| Crystal | Space group | Method | SOC-corrected cohesive energy [eV per atom] |
|---|---|---|---|
| Zn₃AuC₂ | P6₃/mmc | ML-DFT-r2SCAN | 3.65 |